Machine-learning estimates, not calculations

Bi2Ru2O7(100)/NbC(100) junction by ML-estimated r2SCAN+rVV10 → ideal work of separation 1.92 J m⁻²
Zr(0001)/Mo5Si3(110) junction by ML-estimated r2SCAN+rVV10 → ideal work of separation 4.04 J m⁻²
Ag2O3(010)/hexagonal GaN(11-20) junction by ML-estimated r2SCAN+rVV10 → ideal work of separation 2.73 J m⁻²
SmRh(111)/FeSe2(001) junction by ML-estimated r2SCAN+rVV10 (remark: this method failed a lab check: work of separation) → ideal work of separation 2.63 J m⁻²
Fd-3m ScNi2(111) on Pm-3m NbO(110) by ML-estimated r2SCAN+rVV10 → ideal work of separation 2.26 J m⁻²
SrZn2P2(0001)/RuGa2(001) junction by ML-estimated r2SCAN+rVV10 → ideal work of separation 1.61 J m⁻²
MgSiAs2(110)/TiNb3O6(10-11) junction by ML-estimated r2SCAN+rVV10 → ideal work of separation 1.09 J m⁻²
Ir(001) on LiCl(001) (rock salt type) by ML-estimated r2SCAN+rVV10 (remark: this method failed a lab check: a work of adhesion's change between two substrates) → ideal work of separation 0.49 J m⁻²